Surrogate-model predictions

Compound  Symmetry  Case  Method  Remark  Result
4H-SiC  P63mc  Mg on Si's site next to interstitial Fe  ML-estimated DFT-HSE06  shallow levels aren't counted  transition level above valence band (+1/0) 0.44 eV
diamond (carbon)  -  substitutional Ti neighboring substitutional Mg  ML-predicted DFT-HSE06  shallow levels aren't counted  transition level above valence band (-1/-2) 5.02 eV
alpha-quartz silica  -  Si-site Sb neighboring Si-site Hf  ML-DFT-HSE06  shallow levels aren't counted  transition level above valence band (+1/-1) 4.53 eV
diamond-cubic germanium  Fd-3m, #227  Li at an interstitial site neighboring substitutional S  surrogate DFT-HSE06  shallow levels aren't counted  transition level above valence band (+1/-1) 0.73 eV
monoclinic hafnium oxide  P2<sub>1</sub>/c, #14  O vacancy defect neighboring O-site Te  ML-estimated DFT-HSE06  shallow levels aren't counted  transition level above valence band (-1/-2) 5.26 eV
hexagonal La2O3  P-3m1  La on O's site next to interstitial Cr  ML-estimated DFT-HSE06  shallow levels aren't counted  transition level above valence band (-1/-2) 4.98 eV
cubic scandium oxide  -  N at an interstitial site neighboring Fe at an interstitial site  estimated DFT-HSE06  shallow levels aren't counted  transition level above valence band (0/-1) 3.96 eV
tetragonal germanium dioxide  -  Ge-site Si neighboring Ge-site Cd  surrogate DFT-HSE06  shallow levels aren't counted  transition level above valence band (+1/0) 0.2 eV